README: all listed values are machine-learned estimates of what the stated method would give and should not be cited as calculations or measurements. Some random noise has been added.

ML-predicted r2SCAN | Al occupying one Si site at the boundary between SiGe(001) and a film of amorphous Si0.6Ca0.4O1.16N0.29 (remark: an idealized interface; a learned potential made the glass) | segregation energy (final minus initial energy as the dopant leaves the semiconductor interior for the best interface site) | -1.2 eV
Entry for an extra Na atom between lattice sites where amorphous Zr0.9Y0.1O1.95 meets Si(001) (remark: an idealized interface; a learned potential made the glass): ML-predicted r2SCAN segregation energy (final minus initial energy as the dopant leaves the semiconductor interior for the best interface site) = about -3.00 eV.
Checked the ML-predicted r2SCAN solute segregation energy (energy with the dopant at its preferred interface site less that with it in the semiconductor) for an interstitial Ru atom at the Si(110) face beneath a layer of WGe2 (remark: an idealized interface) and got -1.9 eV.
Density functional theory with ML-predicted r2SCAN puts the segregation energy for an interstitial B atom at the buried interface of YB12 (relaxed from COD 2310102)-covered Si(110) (remark: an idealized interface) at -2.3 eV.
With ML-predicted r2SCAN, the interface segregation energy for Al on a host lattice site at the interface between Mo2B (relaxed from COD 1511240) and Si(001) (remark: an idealized interface) is -1.4 eV.
ML-predicted r2SCAN | one N atom in place of a host Si atom sitting between the Ti2Pd3 film and the Si(001) surface (remark: an idealized interface) | interfacial segregation energy | -2.8 eV
